Estimated by a model fitted to DFT

Compound	Method	Remark	Interfacial work of separation [J/m2]
Na (110)/cubic ZnS (110) interface	ML-predicted r2SCAN+rVV10	this method failed a lab check: work of separation	0.5